Ti11O14 (titanium oxide) [C2/m], (100)-oriented surface by ML-DFT (PBEsol) => surface energy γ 1.16 J m⁻²
ZnAu2SiS4 [P2_1/m], phosphorus atom occupying a sulfur lattice site, at the chemical potential limit most favorable to the defect by ML-r2SCAN+rVV10 with HSE06 band edges (remark: further charges may be stable) => defect formation energy E^f for a mid-gap Fermi level 1.52 eV
BaBr2 (001) (Pnma)/Xe (111) (Fm-3m) by ML-r2SCAN+rVV10 with HSE06 band edges => ΔEv (film relative to the substrate) 1.73 eV
Zr2Sn5TeO16 [P2_1/c] by ML-r2SCAN meta-GGA => εs 21.5
CoRe on amorphous ZrO2 by ML-r2SCAN meta-GGA (remark: a learned potential made the glass) => work of separation with slabs frozen at the interface geometry 2.60 J m⁻²
CaSc2O4 (100) (Pnma)/BaMg2Bi2 (0001) (P-3m1) stack, fit 2 by ML-r2SCAN+rVV10 (remark: this method failed a lab check) => ideal work of separation 1.09 J m⁻²
HfFe [Cmcm], (111) surface by ML-r2SCAN meta-GGA => E_vac − EF 4.16 eV
crystalline Ti3VN4/a-HfO2 interface by ML-r2SCAN meta-GGA (remark: a learned potential made the glass) => work of separation with slabs frozen at the interface geometry 1.71 J m⁻²